Estimates for ideal, clean interfaces

## MgCu2-type YNi2(100)/hexagonal NbAu2(11-20) interface
surrogate r2SCAN+rVV10 results
W_sep: 3.58 J m-2

## NaCl-type PaN(111)/rhombohedral Ti8C5(01-15) interface
surrogate r2SCAN+rVV10 results
W_sep: 2.94 J m-2

## ε-Ni3N(11-21)/cubic TaN(100) interface
surrogate r2SCAN+rVV10 results
W_sep: 3.3 J m-2

## orthorhombic YCuS2(101)/trigonal Sm2O2Se(01-11) interface
surrogate r2SCAN+rVV10 results
W_sep: 0.85 J m-2

## Fm-3m ZrC(100) on C2/m CoGe(110)
surrogate r2SCAN+rVV10 results
W_sep: 2.53 J m-2

## tetragonal NbPd3(001)/tetragonal BaSrTi2O6(110) [perovskite (100)] interface
surrogate r2SCAN+rVV10 results
remark: this method failed a lab check: work of separation
W_sep: 2.7 J m-2

## R-3m SrSn2As2(0001) on P6/mmm LaZn5(0001)
surrogate r2SCAN+rVV10 results
W_sep: 1.03 J m-2

## B1 ErAs(100)/orthorhombic VB(111) interface
surrogate r2SCAN+rVV10 results
W_sep: 2.31 J m-2

## cubic Cu3VS4(110)/orthorhombic LaFeO3(100) interface
surrogate r2SCAN+rVV10 results
W_sep: 1.01 J m-2

## Pm-3m YAg(100) on F-43m TaRuSb(110)
surrogate r2SCAN+rVV10 results
remark: this method failed a lab check: work of separation
W_sep: 3.19 J m-2

## P-3m1 NiTe2(0001) on P-6m2 MoP(10-11)
surrogate r2SCAN+rVV10 results
W_sep: 1.7 J m-2

## cubic V3Sb(111)/hexagonal Zn(0001) interface
surrogate r2SCAN+rVV10 results
W_sep: 2.86 J m-2

## tetragonal SnF4(001)/tetragonal LaOBr(001) interface
surrogate r2SCAN+rVV10 results
W_sep: 0.46 J m-2

## Cu3Au(111) bonded to Ca-terminated CaSnO3(010)
surrogate r2SCAN+rVV10 results
remark: this method failed a lab check: a work of adhesion's change between two substrates
W_sep: 0.96 J m-2

## rhombohedral CuInO2(11-20)/orthorhombic Li2PdO2(001) interface
surrogate r2SCAN+rVV10 results
W_sep: 0.99 J m-2

## hexagonal Ru(0001)/cubic MgAg(111) interface
surrogate r2SCAN+rVV10 results
W_sep: 2.95 J m-2